Task: estimate the ML-r2SCAN+rVV10 with HSE06 band edges result for a SrRuO3(010) (Pnma) contact to Mg4Ta2O9(0001) (P-3c1) (remark: this method failed a lab check).
Answer: ΦBn 2.60 eV

Q: What does ML-r²SCAN give for zinc tin phosphide [#160] (remark: without LO-TO splitting)?
A: The ω_max(Γ) is 366 1/cm.

Q: What does ML-r²SCAN give for a (01-18)-oriented surface of Zr3O2 [#166]?
A: The surface energy is 1.65 J/m^2.

Q: What does ML-r2SCAN+rVV10 give for V3K2CsS9 [#143]?
A: The ΔHf is -1.19 eV/atom.

Q: What does ML-r2SCAN+U give for Hg2GaO3 [#65]?
A: The ΔHf is -1.04 eV/atom.

Q: What does ML-r2SCAN+rVV10 with HSE06 band edges give for the InF3(0001) (R-3c)/In2Ge2O7(111) (C2/m) interface?
A: The Ev(InF3) - Ev(In2Ge2O7) is -2.21 eV.

Task: estimate the ML-r2SCAN+rVV10 result for AlAgI4 [#82].
Answer: effective mass of a hole (m*h) 1.91 m₀

Task: estimate the ML-r2SCAN+U result for TiMnCaSrO6 [#99].
Answer: predicted band-gap energy 1.25 eV